Estimates, from a fitted model

Columns: ML-estimated E_g [electron volts]; ML-estimated hardness [GPa]; ML-estimated formation enthalpy [eV/atom]; ML-estimated bulk modulus [GPa]
CH₄AlCl₃: 6.35 0.99 -0.80 7.7
LaCuLi₂S₃: 2.41 2.78 -1.61 57
Fe2TeS: 0.69 2.34 -0.34 44.9
Cu₀.₉₇Nd₀.₀₃SnO₃: 2.42 9.3 -1.52 169
Sr4In5AgSe12: 1.88 2.01 -1.23 39.8
RbNi2AlBr2O3 (R32): 3.42 3.74 -1.82 32.3
MgCa₃GeN₄: 2.90 8.5 -1.00 105
Dy₂Te₀.₀₆S₂.₉₄: 2.55 3.47 -2.32 84
Mg2SnSe4 (Pnma): 1.73 2.17 -1.01 42.9
Ga6MgTe10: 1.33 2.53 -0.57 33.6
MgGeAg2Se4: 1.85 1.83 -0.54 48.6
Sm₄S₂.₈O₀.₂N₂: 2.01 5.7 -2.21 75
CsIn₀.₄₃W₁.₅₇O₆: 3.75 4.16 -2.26 54
Ba2ScTaS6 (Fm-3m): 1.44 3.50 -1.98 74
Tl₂Cd₂Se₃O₁₂: 3.90 2.29 -1.02 42.2
AlNa0.05Cl2.95: 6.87 1.38 -1.84 16.8
Ir₃NbCa₄O₁₂: 0.55 9.5 -2.25 160
Nd₄InBiS₉: 1.81 2.93 -1.73 63
K₃GaSb₂S₈: 2.28 1.17 -0.85 17.9
Mn₀.₇Zn₀.₃I₂O₆: 3.10 2.90 -0.74 40.9
Li₁.₆Ag₀.₄Se: 2.89 1.21 -1.19 38.6
Cs₆SCl₄: 3.97 0.51 -1.96 15.6
TlEuSrSe₃: 1.39 1.53 -1.67 38.1
Sc₄Eu₃S₉: 1.61 3.16 -2.31 73
As2Te3O10.2Se0.8: 3.57 4.25 -1.18 42.2
Hg₃Bi₂S₂Cl₇.₈Br₀.₂: 3.20 0.52 -0.81 25.0
In₂K₂Se₆Si: 2.49 1.67 -0.95 20.1
ScPdSb₀.₈P₀.₂: 0.28 5.6 -1.14 107
Hg₀.₆₆₄₃Pb₀.₂₈₄₇Ba₂CuO₄.₀₂: 1.52 3.92 -1.91 75
InTlO₂: 2.38 3.05 -1.37 86
GeBi₆Te₉.₅Se₀.₅: 0.23 0.79 -0.19 36.5
CdSi₀.₉₅Sn₀.₀₅P₂: 2.18 9.0 -0.27 86